Formula & Symmetry & Case & Functional & Remark & Result \\
\hline
(0001)-oriented KIn$_{5}$Te$_{6}$ surface & P$\bar{3}$m1, #164 & - & ML-r2SCAN+rVV10 & - & surface energy per unit area 0.41 J/m² \\
In$_{13}$Co$_{3}$Cu$_{3}$Si$_{2}$Ni$_{3}$ & I4mm, #107 & - & ML-r2SCAN, quasi-harmonic to first order & - & direction-averaged linear expansion coefficient α$_{L}$(300 K) computed with the r2SCAN functional 15.1 ×10⁻⁶ K⁻¹ \\
molybdenum & I4/mmm, #139 & Ag at infinite dilution & ML-DFT-r2SCAN & - & impurity solution energy relative to its pure element 1.92 eV \\
HfMo5N6 & P-62m & - & ML-DFT-PBEsol & - & resistivity ρ at 300 K 35.8 μΩ·cm \\
RbCaPO$_{4}$ & P2$_{1}$, #4 & - & ML-r2SCAN+U & - & CBM effective mass 0.51 m0 \\
interface of Ga$_{0.75}$In$_{0.25}$As with Ga$_{0.125}$Al$_{0.875}$As, strained to AlP$_{0.625}$Sb$_{0.375}$ (001) & - & - & ML-HSE06 with spin–orbit coupling & this method failed a lab check & E$_{v}$(In$_{0.25}$Ga$_{0.75}$As) - E$_{v}$(Al$_{0.875}$Ga$_{0.125}$As) 0.50 eV \\
CaMgSi2O6 & C2/c & N on O's site & ML-r2SCAN with HSE06 band edges & further charges may be stable & (+1/0) charge transition level above the VBM 1.35 eV \\
AgKTi2H2F12 & C2/c & - & ML-DFT-r2SCAN & - & shear modulus 9.3 GPa \\
RbTlCd2Se4 & I-42m & - & ML-r2SCAN+rVV10 & - & bulk modulus K 33.1 GPa \\
(30$\bar{1}$)-oriented AlZr$_{6}$N$_{3}$ surface & P2$_{1}$/m, #11 & - & ML-DFT-r2SCAN & - & electron work function 3.89 eV \\
(102)-oriented Ca$_{5}$In$_{4}$Ge surface & P4/mmm, #123 & - & an ML model of the study of adsorption in HSE06+D4 (starting from r2SCAN's structures) & - & ΔE$_{ads}$(OH) at the HSE06-D4 level -1.90 eV \\
Ba$_{4}$HfThF$_{16}$ & P2$_{1}$/m, #11 & - & ML-DFT-r2SCAN & - & shear modulus 27.1 GPa \\